Output of a DFT surrogate for materials that may not exist (not calculations).

K2NaAlGeS5 (010) (space group #1), from the bulk band edges
functional: ML-r2SCAN
ionisation energy: 4.68 eV

BaY4Si3O13 (10-10) (space group #173), from the bulk band edges
functional: ML-r2SCAN
ionisation energy: 6.78 eV

PbAl2Ge2O8 (01-11) (space group #147), from the bulk band edges
functional: ML-r²SCAN+rVV10
ionisation energy: 7.62 eV

Cs2PtH4 (100) (space group #136), from the bulk band edges
functional: ML-HSE06
ionisation energy: 5.09 eV

YO2 (space group C2/c), (010) surface, from the bulk band edges
functional: ML-r2SCAN
ionisation energy: 4.78 eV

BaSb2O6 (100) (space group #55), from the bulk band edges
functional: ML-HSE06
ionisation energy: 7.78 eV

CdZnS2 (space group R3m), (11-20) surface, from the bulk band edges
functional: ML-HSE06
ionisation energy: 6.54 eV

Ag5(PO4)S (112) (space group #129), from the bulk band edges
functional: ML-r2SCAN
ionisation energy: 5.23 eV

K2Ge4Te7S3 (031) (space group #38), from the bulk band edges
functional: ML-HSE06
ionisation energy: 5.39 eV

BiScO3 (110) (space group #15), from the bulk band edges
functional: ML-HSE06
ionisation energy: 5.99 eV

CuF4 (110) (space group #15), from the bulk band edges
functional: ML-HSE06
ionisation energy: 10.89 eV

β-quartz-type AlPO4 (11-22), from the bulk band edges
functional: ML-HSE06
ionisation energy: 9.57 eV

VC6O3NH2F2 (001) (space group #2), from the bulk band edges
functional: ML-r²SCAN+rVV10
ionisation energy: 6.20 eV

ZrPtGe (110) (space group #216), from the bulk band edges
functional: ML-HSE06
ionisation energy: 4.52 eV

Ga2SiGeBi2Se11 (100) (space group #2), from the bulk band edges
functional: ML-r2SCAN
ionisation energy: 5.73 eV

ordered Sn0.5Ge0.5Te (10-11) (space group #166), from the bulk band edges
functional: ML-r²SCAN+rVV10
ionisation energy: 4.16 eV

H13C16S2N5O7 (space group P21/m), (001) surface, from the bulk band edges
functional: ML-r2SCAN
ionisation energy: 5.93 eV

CsRbPbS3 (11-1) (space group #2), from the bulk band edges
functional: ML-HSE06
ionisation energy: 5.16 eV

Sc2MgIrO6 (space group P21/c), (11-3) surface, from the bulk band edges
functional: ML-r2SCAN
ionisation energy: 5.12 eV

Cd3BeS4 (110) (space group #215), from the bulk band edges
functional: ML-r2SCAN
ionisation energy: 6.36 eV

CHNaN2 (010) (space group #19), from the bulk band edges
functional: ML-r²SCAN+rVV10
ionisation energy: 5.41 eV

Ca2PtTiSi2O10 (010) (space group #7), from the bulk band edges
functional: ML-HSE06
ionisation energy: 7.50 eV

BaCaMgAsP (110) (space group #36), from the bulk band edges
functional: ML-r²SCAN+rVV10
ionisation energy: 3.26 eV

AuSeO4 (001) (space group #2), from the bulk band edges
functional: ML-r2SCAN
ionisation energy: 7.24 eV

Mg2MnWO6 (10-4) (space group #14), from the bulk band edges
functional: ML-HSE06
ionisation energy: 6.64 eV

LaO(NO3) (space group #92), (110) face, from the bulk band edges
functional: ML-HSE06
ionisation energy: 7.93 eV

HgCd3Se4 (space group P-4m2), (111) surface, from the bulk band edges
functional: ML-HSE06
ionisation energy: 6.07 eV

SrV2O6 (20-1) (space group #12), from the bulk band edges
functional: ML-HSE06
ionisation energy: 9.75 eV

K2CoBr2ClF (space group C2/m), (100) surface, from the bulk band edges
functional: ML-HSE06
ionisation energy: 6.44 eV

Ba3Sb4O (100) (space group #14), from the bulk band edges
functional: ML-HSE06
ionisation energy: 3.48 eV

Fr2NaScF6 (001) (space group #12), from the bulk band edges
functional: ML-r2SCAN
ionisation energy: 6.76 eV

Ba3MnTa2O9 (01-12) (space group #164), from the bulk band edges
functional: ML-r²SCAN+U
ionisation energy: 4.47 eV